Properties predicted by machine learning

When the potassium silver magnesium bromide KAgMgBr4 (space group Imma) is calculated with ML-r2SCAN+rVV10, the hole mass is 2.38 m_e. When TaPdTe2 (space group P21/c) is calculated with ML-r2SCAN+rVV10, the bulk modulus is 40.1 GPa. We ran ML-RPBE on a (201) slab of intermetallic Ca2Pd7Al (space group P4/mmm) and found that its adsorption energy of HCOO by RPBE is -1.97 eV. We ran ML-r2SCAN+rVV10 on B2Se7Tl2 (space group C2/c) (remark: without LO-TO splitting) and found that its highest zone-center phonon is 603 cm⁻¹.